According to ML-r²SCAN with HSE06's shift, a-Se-S-Si (20 at.% S and 13 at.% Si, balance Se) (remark: a learned potential made the glass; this method failed a lab check) has an estimated Tauc gap of 1.7 eV.
According to ML-r²SCAN with HSE06's shift, amorphous La51Al49 oxynitride with 15% N (remark: a learned potential made the glass; this method failed a lab check) has an estimated Tauc gap of 4.2 eV.
At the ML-r²SCAN with HSE06's shift level, amorphous Si66Mg24B10 oxynitride with 22% N (remark: a learned potential made the glass; this method failed a lab check) shows an estimated Tauc gap of 5.7 eV.
At the ML-r²SCAN with HSE06's shift level, amorphous W60Y34Ta6 oxynitride with 38% N (remark: a learned potential made the glass; this method failed a lab check) shows an estimated Tauc gap of 3.3 eV.
At the ML-r²SCAN with HSE06's shift level, a-HfZrON (24.1 at.% Hf, 13 at.% Zr, 40.3 at.% O and 22.6 at.% N) (remark: a learned potential made the glass; this method failed a lab check) shows an estimated Tauc gap of 3.4 eV.
At the ML-r²SCAN with HSE06's shift level, 69ZnO-22WO$_{3}$-9GeO$_{2}$ glass (mol%) (remark: a learned potential made the glass; this method failed a lab check) shows an estimated Tauc gap of 3.8 eV.
According to ML-r²SCAN with HSE06's shift, a-Y-Pb-O (cation ratio Y:Pb = 83:17) (remark: a learned potential made the glass; this method failed a lab check) has an estimated Tauc gap of 3.5 eV.
According to ML-r²SCAN with HSE06's shift, amorphous Ni73Al23Ta4 oxide (remark: a learned potential made the glass; this method failed a lab check) has an estimated Tauc gap of 4.2 eV.